Machine-learning estimates, not calculations

[surrogate r²SCAN+rVV10] rhombohedral SmSI(0001) covered by AlB2-type YSi2(11-20) (remark: this method failed a lab check: work of separation): work of separation = 0.4 J m-2
[surrogate r²SCAN+rVV10] Fm-3m VN(100) on P6422 TaSi2(10-10): work of separation = 2.3 J m-2
[surrogate r²SCAN+rVV10] triclinic CaGe2O5(10-1) covered by orthorhombic Y3Ge5(010) (remark: this method failed a lab check: work of separation): work of separation = 1.7 J m-2
[surrogate r²SCAN+rVV10] cubic ZnSe(100) covered by rhombohedral NaLuS2(10-14): work of separation = 0.8 J m-2